All values below are estimates from a machine-learned model of what the named method would give, not calculations or measurements. Some random noise has been added.

Going by estimated r2SCAN meta-GGA, the relaxed work of separation (impurity left on the energetically preferred surface) for a film of Ta (110) on baddeleyite-structured HfO2 (001) with 3.8 atoms/nm² of H at the interface (remark: not checked against measurements) should be 1.8 J/m2.
Turning to a layer of Cu (001) on a substrate of MgB2 (10-11) with Zr at a dose of 1.2e15 cm^-2 sandwiched between them (remark: this method has passed no lab check, and failed one on pairs that react), the estimated r2SCAN+rVV10 relaxed work of adhesion amounts to 3.7 J/m2.
Going by estimated r2SCAN meta-GGA, the interfacial work of separation for the RuAl (110)/YF3 (001) interface with 0.43 ML of P (remark: not checked against measurements) should be 0.4 J/m2.
The estimated r2SCAN+rVV10 relaxed film-substrate work of separation for W (110) in contact with ScB2 (10-11) across an interface containing 0.58 ML of N (remark: this method has passed no lab check, and failed one on pairs that react) is 3.48 J/m2.
The value we adopt for the estimated r2SCAN meta-GGA relaxed work of separation (impurity left on the energetically preferred surface) of a layer of Sn (100) on a substrate of PtSi (111) with 2.3 N atoms per square nanometre sandwiched between them (remark: not checked against measurements) is about 1.05 J/m2.
When Sb (0001) on Re-ended ReB2 (0001) with 1.14 ML of F trapped beneath the film (remark: this method has passed no lab check, and failed one on pairs that react) is treated with estimated r2SCAN+rVV10, the relaxed adhesion energy (work per area to split the interface, minimized over which surface keeps the impurity) is 0.98 J/m2.
The film-substrate work of separation (including relaxation, with the impurity remaining on the surface where it is more stable) obtained with estimated r2SCAN meta-GGA for a layer of Pt (111) on a substrate of RuO2 (110) with 7.7 atoms/nm² of F sandwiched between them (remark: not checked against measurements) is about 0.8 J/m2.
At the estimated r2SCAN meta-GGA level, the work of separation for the Cu (111)-on-Al-ended Nb2AlC (0001) interface carrying a sheet density of 8.0e14 P atoms per cm² (remark: not checked against measurements) is 1.6 J/m2.
Entry for Co (0001) deposited over 9.2 atoms of Ti per square nanometre on CaF2 (111) (remark: this method failed a lab check: a work of adhesion's change between two substrates): estimated r2SCAN+rVV10 interfacial work of separation (both surfaces relaxed, impurity retained by the one that binds it more strongly) = 1.0 J/m2.
Note on a layer of Cu (001) on a substrate of SnO2 (110) with an amount of Zr equivalent to 0.85 ML sandwiched between them (remark: not checked against measurements): relaxed separation energy per unit area with estimated r2SCAN meta-GGA is 0.49 J/m2.
Here the interfacial work of separation for La2O3 (0001) coated with Rh (001), with H at a coverage of 0.40 ML at the boundary (remark: not checked against measurements) is given by estimated r2SCAN meta-GGA as about 0.9 J/m2.
Estimated r2SCAN meta-GGA puts the work of separation (relaxed, with the impurity staying on whichever surface gives the lower energy) for the TiN (001)-on-ThO2 (110) interface carrying O at an areal density of 6.0 nm^-2 (remark: not checked against measurements) at 0.88 J/m2.
For an overlayer of Sr (111) on V2C (111) with 1.3e15 atoms/cm² of Si at the buried interface (remark: not checked against measurements), estimated r2SCAN meta-GGA gives the relaxed film-substrate work of separation as 1.9 J/m2.
For RuAl (110) on Sr-ended SrHfO3 (101) with 10.5 atoms/nm² of N where the two meet (remark: not checked against measurements), the work of separation expected from estimated r2SCAN meta-GGA is 0.8 J/m2.
The estimated r2SCAN+rVV10 result for the work of separation (relaxed separated slabs minus the joined interface, per unit area, with the impurity on its preferred side) of W-ended WC (0001) covered first with a sheet density of 5.5e14 H atoms per cm² and then with RuAl (110) (remark: this method has passed no lab check, and failed one on pairs that react) is 3.84 J/m2.
Based on estimated r2SCAN meta-GGA, the relaxed work of separation for W (110) on Nb2C (0001) with C at a coverage of 3/4 ML trapped beneath the film (remark: not checked against measurements) is estimated at 5.4 J/m2.
